Surrogate-model predictions

Within estimated r2SCAN, interstitial Pt with charge +2 in β-Si3N4 is found to have a migration enthalpy of 0.68 eV.